- Ga0.875In0.125Sb/In0.5Ga0.5As0.6875Sb0.3125 heterojunction grown on AlSb(001): ML-HSE06+SOC (remark: this method failed a lab check) CBM of In0.5Ga0.5As0.6875Sb0.3125 relative to In0.125Ga0.875Sb -0.56 eV
- AlAs0.3125Sb0.6875/Hg0.3125Mg0.6875S0.125Te0.875 on MgSe0.1875Te0.8125(110): ML-HSE06+SOC (remark: this method failed a lab check) CBM of Hg0.3125Mg0.6875S0.125Te0.875 relative to AlAs0.3125Sb0.6875 -0.19 eV
- GaAs/In0.625Al0.375P on Al0.5Ga0.5P(001): ML-HSE06+SOC (remark: this method failed a lab check) CBM of In0.625Al0.375P relative to GaAs -0.25 eV
- InAs0.5625P0.4375/Zn0.125Cd0.875S on In0.75Al0.25As(001): ML-HSE06+SOC (remark: this method failed a lab check) CBM of Zn0.125Cd0.875S relative to InAs0.5625P0.4375 0.18 eV
- Al0.5625Ga0.4375As0.9375Sb0.0625/AlSb0.4375As0.5625 heterojunction grown on GaAs(001): ML-HSE06+SOC (remark: this method failed a lab check) CBM of AlAs0.5625Sb0.4375 relative to Al0.5625Ga0.4375As0.9375Sb0.0625 -0.29 eV
- In0.625Ga0.375As0.6875P0.3125/In0.9375Al0.0625P0.6875Sb0.3125 heterojunction grown on InP(001): ML-HSE06+SOC (remark: this method failed a lab check) CBM of In0.9375Al0.0625P0.6875Sb0.3125 relative to In0.625Ga0.375As0.6875P0.3125 0.24 eV
- AlSb0.3125As0.6875/AlSb0.125As0.875 heterojunction grown on Ge(110): ML-HSE06+SOC (remark: this method failed a lab check) CBM of AlAs0.875Sb0.125 relative to AlAs0.6875Sb0.3125 0.06 eV
- Si/Ga0.625In0.375P heterojunction grown on Ge(110): ML-HSE06+SOC (remark: this method failed a lab check) CBM of In0.375Ga0.625P relative to Si 0.57 eV
- Al0.1875In0.8125As/Al0.6875In0.3125As heterojunction grown on InP(110): ML-HSE06+SOC (remark: this method failed a lab check) CBM of In0.3125Al0.6875As relative to In0.8125Al0.1875As 0.56 eV
- In0.1875Al0.0625Ga0.75As/ZnSe on GaAs(001): ML-HSE06+SOC (remark: this method failed a lab check) CBM of ZnSe relative to In0.1875Al0.0625Ga0.75As 0.23 eV
- Ga0.0625Al0.9375Sb/AlSb heterojunction grown on In0.75Al0.25P(001): ML-HSE06+SOC (remark: this method failed a lab check) CBM of AlSb relative to Al0.9375Ga0.0625Sb -0.02 eV
- In0.5625Ga0.4375As0.0625Sb0.9375/GaSb0.6875As0.3125 heterojunction grown on In0.25Al0.75Sb(001): ML-HSE06+SOC (remark: this method failed a lab check) CBM of GaAs0.3125Sb0.6875 relative to In0.5625Ga0.4375As0.0625Sb0.9375 -0.17 eV